Surrogate-model predictions

formula & functional & remark & result \\
\hline
I4/mcm Fe2B(211) on Fm-3m ScSb(100) & ML-estimated r²SCAN+rVV10 & - & separation work 2.04 J/m2 \\
Pm-3m RuAl(100) on I4/mmm Gd2BiO2(103) & ML-estimated r²SCAN+rVV10 & - & separation work 2.84 J/m2 \\
Im-3m V(110) on Fddd TiGe2(001) & ML-estimated r²SCAN+rVV10 & - & separation work 4.62 J/m2 \\
Pnma LaLuO3(100) on Cmc21 BaZnF4(010) & ML-estimated r²SCAN+rVV10 & - & separation work 1.01 J/m2 \\
Pm-3m LaSn3(100) on P-6m2 WC(10-10) & ML-estimated r²SCAN+rVV10 & - & separation work 2.6 J/m2 \\
Im-3m W(110) on Pnma GeSe(100) & ML-estimated r²SCAN+rVV10 & this method failed a lab check: work of separation & separation work 2.11 J/m2 \\
interface between Hf(0001) and Ti-terminated Ti3AlC2(0001) & ML-estimated r²SCAN+rVV10 & this method has passed no lab check, and failed one on pairs that react & ideal work of separation (W_sep) 4.07 J/m2 \\
Fd-3m ScNi2(100) on F-43m ZnS(100) & ML-estimated r²SCAN+rVV10 & this method failed a lab check: work of separation & separation work 2.12 J/m2 \\
P63/mmc Ru(0001) on Cmcm La3TaO7(110) & ML-estimated r²SCAN+rVV10 & this method failed a lab check: work of separation & separation work 1.12 J/m2 \\
Cmcm Zr3AlN(010) on Immm Nb3B4(001) & ML-estimated r²SCAN+rVV10 & - & separation work 4.61 J/m2 \\
Fd-3m LaRu2(100) on P21/c Ca3WO6(010) & ML-estimated r²SCAN+rVV10 & this method failed a lab check: work of separation & separation work 1.75 J/m2 \\
P42/mnm IrO2(101) on Im-3m Ta(111) & ML-estimated r²SCAN+rVV10 & - & separation work 5.81 J/m2 \\